Neural-network predictions for known or invented materials:

[ML-r²SCAN with HSE06 band edges] PtBi on an AlN(000-1) substrate (remark: this method failed a lab check): n-type SBH = 3.7 eV
[ML-r²SCAN with HSE06 band edges] TiCr2 on AlP(001) (remark: this method failed a lab check): n-type SBH = 0.6 eV
[ML-r²SCAN with HSE06 band edges] Nb3Au2 on a GaAs(001) substrate (remark: this method failed a lab check): n-type SBH = 0.6 eV
[ML-r²SCAN with HSE06 band edges] Cu3Se2 on AlGaAs2(001) (remark: this method failed a lab check): n-type SBH = 1.2 eV
[ML-r²SCAN with HSE06 band edges] AuGa2 on a β-Ga2O3(-201) substrate (remark: this method failed a lab check): n-type SBH = 0.3 eV
[ML-r²SCAN with HSE06 band edges] V5Si3 on an AlN(000-1) substrate (remark: this method failed a lab check): n-type SBH = 2.6 eV
[ML-r²SCAN with HSE06 band edges] ScPt3 on a GaN(0001) substrate (remark: this method failed a lab check): n-type SBH = 1.5 eV
[ML-r²SCAN with HSE06 band edges] La3S4 on a 4H-SiC(000-1) substrate (remark: this method failed a lab check): n-type SBH = 2.3 eV
[ML-r²SCAN with HSE06 band edges] Zr2Si on an In2AsP(110) substrate (remark: this method failed a lab check): n-type SBH = -0.1 eV
[ML-r²SCAN with HSE06 band edges] Mo3Ga on an AlP(110) substrate (remark: this method failed a lab check): n-type SBH = 0.6 eV
[ML-r²SCAN with HSE06 band edges] YGa6 on c-BN(110) (remark: this method failed a lab check): n-type SBH = 2.3 eV
[ML-r²SCAN with HSE06 band edges] PtTe on a c-BN(001) substrate (remark: this method failed a lab check): n-type SBH = 3.4 eV
[ML-r²SCAN with HSE06 band edges] PdSn on a Si(110) substrate, with C segregation (remark: this method failed a lab check): n-type SBH = 0.6 eV
[ML-r²SCAN with HSE06 band edges] RhSi on an AlGaN2(10-10) substrate (remark: this method failed a lab check): n-type SBH = 1.7 eV
[ML-r²SCAN with HSE06 band edges] CaSi on a 4H-SiC(000-1) substrate (remark: this method failed a lab check): n-type SBH = 2.4 eV
[ML-r²SCAN with HSE06 band edges] Er3Si5 on a c-BN(001) substrate (remark: this method failed a lab check; 4f levels left out): n-type SBH = 3.3 eV
[ML-r²SCAN with HSE06 band edges] TiIr on SiGe(110) (remark: this method failed a lab check): n-type SBH = 0.6 eV
[ML-r²SCAN with HSE06 band edges] Ti3Sb on a β-Ga2O3(010) substrate (remark: this method failed a lab check): n-type SBH = 0.0 eV
[ML-r²SCAN with HSE06 band edges] Sc5Si3 on InGaAs2(001) (remark: this method failed a lab check): n-type SBH = -0.2 eV
[ML-r²SCAN with HSE06 band edges] ErSi on a 3C-SiC(110) substrate (remark: this method failed a lab check; 4f levels left out): n-type SBH = 0.7 eV
[ML-r²SCAN with HSE06 band edges] ScGa2 on an InAlP2(110) substrate (remark: this method failed a lab check): n-type SBH = 0.9 eV
[ML-r²SCAN with HSE06 band edges] WC on a SiGe(001) substrate (remark: this method failed a lab check): n-type SBH = 0.7 eV
[ML-r²SCAN with HSE06 band edges] Hf3Si2 on an α-Ga2O3(11-20) substrate (remark: this method failed a lab check): n-type SBH = 0.2 eV
[ML-r²SCAN with HSE06 band edges] NbNi3 on a Si(001) substrate, with Ag segregation (remark: this method failed a lab check): n-type SBH = 0.5 eV
[ML-r²SCAN with HSE06 band edges] Mg2Cu on a GaN(000-1) substrate (remark: this method failed a lab check): n-type SBH = 0.7 eV
[ML-r²SCAN with HSE06 band edges] TiPt8 on AlGaN2(000-1) (remark: this method failed a lab check): n-type SBH = 1.9 eV
[ML-r²SCAN with HSE06 band edges] Hf2Cu on a Ge(111) substrate (remark: this method failed a lab check): n-type SBH = 0.5 eV
[ML-r²SCAN with HSE06 band edges] ScPt on a ZnO(0001) substrate (remark: this method failed a lab check): n-type SBH = -0.6 eV
[ML-r²SCAN with HSE06 band edges] ScIn3 on BeTe(110) (remark: this method failed a lab check): n-type SBH = 1.6 eV
[ML-r²SCAN with HSE06 band edges] Mo3Ge on a ZnO(000-1) substrate (remark: this method failed a lab check): n-type SBH = 0.0 eV
[ML-r²SCAN with HSE06 band edges] NbCr2 on a GaAs(110) substrate (remark: this method failed a lab check): n-type SBH = 0.5 eV
[ML-r²SCAN with HSE06 band edges] Au2Bi on GaN(10-10) (remark: this method failed a lab check): n-type SBH = 1.1 eV